| formula | space group | case | method | remark | result |
|---|---|---|---|---|---|
| KTa3O8 | C2/c | K migration by the vacancy mechanism, charge: 1, path: the easiest | ML-r2SCAN on a learned potential's paths | - | activation energy for migration 1.49 eV |
| barium tantalum copper arsenide (BaTaCu2As3) | Pnma | (100)-oriented surface | ML-r2SCAN+rVV10 | - | WF 3.63 eV |
| GaAs1−xSbx (x = 0.125)/GaAs1−xSbx (x = 0.0625) heterojunction (substrate: AlAs0.875Sb0.125(001)) | - | - | ML-HSE06 with spin–orbit coupling | this method failed a lab check | valence band offset of GaAs0.875Sb0.125 with respect to GaAs0.9375Sb0.0625 0.06 eV |
| silver lanthanum telluride (AgLa4Te5) | I4 | (100)-oriented surface | ML-r2SCAN+rVV10 | - | WF 3.09 eV |
| film of NbGa3 on AlSb (001) | - | - | ML-r2SCAN with HSE06 band edges | this method failed a lab check | n-type SBH 0.97 eV |
| gallium samarium oxide (GaSm3O6) | R-3 | paired Sm-on-Ga and Ga-on-Sm antisites, charge: 0 | ML-r²SCAN | - | E_f (close antisite pair) 1.64 eV |
| Li2Lu3Si6B | Cmmm | - | ML-GGA-PBEsol | - | room-temperature resistivity 27.3 μΩ·cm |
| Na3Sr2TaO6 | Fddd | (001) surface | ML-r²SCAN | - | E_vac − E_VBM 3.83 eV |
| lithium niobium oxide (LiNb3O8) | P21/c | (001)-oriented surface, from the bulk band edges | ML-r²SCAN | - | E_vac − E_VBM 9.03 eV |
| Mn2(HAsO3)F2 | Pnma | - | ML-r2SCAN+U | - | formation energy -2.01 eV atom⁻¹ |
| SrPt3Ga2 | P6/mmm | (10-12) surface | ML-r²SCAN | - | WF 3.98 eV |
| 1L-MoS2 supported on PdBi2 | - | - | ML-r2SCAN+rVV10 with HSE06 band edges | this method failed a lab check | n-type SBH 0.24 eV |
| RhGe on diamond(110) | - | - | ML-r2SCAN with HSE06 band edges | this method failed a lab check | n-type SBH 4.30 eV |
| Ba4AlO6 | R-3c | (12-32) surface | ML-r²SCAN | - | surface energy γ 0.58 J/m² |
| barium copper silver phosphide (Ba2CuAg3P4) | Fmm2 | - | ML-r²SCAN | - | ω_p 2.75 eV |
| bcc W | - | Al as a dilute alloying solute | ML-r²SCAN | - | enthalpy of dissolution of the solute from its elemental form 0.02 eV |
| La3CrWO6Se3 | P63/m | neutral Cr vacancy, Cr-rich | ML-r²SCAN | - | formation enthalpy 4.24 eV |
| Se69Si15Ge12S4 glass | - | - | an ML model of a learned potential | - | volumetric mass density 3.39 g/cm³ |
| film of FeB4 on AlGaN2 (10-10) | - | - | ML-r2SCAN with HSE06 band edges | this method failed a lab check | n-type SBH 1.61 eV |
| Se87As13 glass | - | - | ML-r2SCAN with HSE06's shift | a learned potential made the glass; this method failed a lab check | predicted optical gap E_opt from Tauc extrapolation 1.48 eV |
| InxGa1−xAs (x = 0.1875)/In0.125Ga0.875As0.875P0.125 heterojunction (substrate: GaAs(001)) | - | - | ML-HSE06 with spin–orbit coupling | this method failed a lab check | conduction band offset of In0.125Ga0.875As0.875P0.125 with respect to In0.1875Ga0.8125As 0.12 eV |
| In | I4/mmm | Pd as a dilute alloying solute | ML-r²SCAN | - | enthalpy of dissolution of the solute from its elemental form -0.47 eV |
| FeSi-type CrSi | - | - | ML-r²SCAN | - | ω_p 2.02 eV |
| ordered ZnTe0.5Se0.5 | Cm | nitrogen-on-tellurium substitution | ML-r2SCAN+rVV10 with HSE06 band edges | further charges may be stable | ε(-/0) − E_v 0.04 eV |